Be3WN4 (I-42m)
functional: ML-DFT (r2SCAN)
shear modulus: 117 GPa

Rb2U3ZrO12 (R-3m)
functional: ML-DFT (r2SCAN)
electronic permittivity by r2SCAN: 3.95

Ba3 O15 P4 Sn1 (Fdd2)
functional: ML-DFT (r2SCAN)
static dielectric constant: 8.9

In2WO6 (P42/mnm)
functional: ML-DFT (r2SCAN)
bulk modulus: 196 GPa